crystal, space group, method, electron effective mass [m0]
triclinic GaGeNa6NdO36Sr13, No. 2, ML-r2SCAN, 1.01